Estimates, from a fitted model

For each compound: ML-estimated lattice constant c [Å]; ML-estimated volume per atom [Å³]; ML-estimated melting point T_m [kelvin]; ML-estimated formation enthalpy [eV/atom]
sodium lanthanum oxide (No. 166): 14.95, 16.0, 2000, -2.96
Zn0.25Fe0.75Cu2GeSe4 (I-42m): 11.28, 22, 1000, -0.35
HfTiInGa (No. 194): 6.79, 18.7, 1700, -0.41
BaLiAs (No. 194): 8.23, 27, 1500, -1.11
LaGaSn (No. 194): 13.47, 26, 1500, -0.71
Li3In0.7Sb0.3S3 (No. 161): 12.21, 19.3, 1100, -1.19
PtSiF6 (No. 148): 13.84, 12.1, 740, -2.49
Ba3FeCoO6 (No. 167): 11.41, 15.5, 1700, -2.39
Zn3RePb3S2O14 (No. 150): 6.12, 14.5, 1100, -1.60
LaSe2Rh2 (No. 139): 10.23, 19.5, 1600, -1.04
SrCaZn2Ge2 (No. 164): 8.02, 23, 1300, -0.53
Ba3V6N8O6 (No. 147): 5.98, 14.3, 1500, -1.72
LaNi2Ga2C (No. 139): 10.25, 15.1, 1500, -0.50
SrSbBaS3F (No. 129): 13.29, 25, 1300, -2.06
KBe4As3 (No. 123): 9.46, 17.4, 1600, -0.37
Cs2CuBr3.62Cl0.38 (I4/mmm): 15.20, 37, 680, -1.48
Li2Nb3TeS6 (P-62m): 10.53, 19.0, 1400, -1.25
Eu4Sb2O (No. 139): 15.43, 29, 1700, -1.78
Pr3Ge2S4O3 (No. 173): 8.19, 19.8, 1500, -2.28
Ir0.15Ru0.85 (P63/mmc): 6.16, 13.6, 2500, -0.02
PrFeSi (No. 129): 7.11, 19.4, 1600, -0.58
YIr0.01Ni0.99Ga3Ge (No. 139): 14.21, 17.4, 1100, -0.58
(ClH4)3NbO8 (I-42m): 7.72, 11.1, 430, -1.16
Si0.6Bi0.4 (No. 194): 14.14, 24, 780, 0.11
Co3Sn0.15In1.85S2 (R-3m): 15.52, 15.9, 1200, -0.39
PbMo0.8W0.2O4 (No. 88): 12.57, 15.0, 1300, -1.83
CsBa0.92Sr0.08Sb (P63/mmc): 11.82, 45, 1200, -0.92
ZnGeSb2 (No. 122): 12.08, 28, 760, -0.08
Sr5Eu8Cd4O21 (I4/m): 7.66, 14.9, 2000, -2.93
Y3Cu9(OH)19I8 (No. 148): 11.64, 14.5, 770, -1.21
Cs3CO3F (No. 167): 10.82, 23, 960, -2.14
HfNbO4 (No. 109): 6.75, 11.9, 2300, -3.27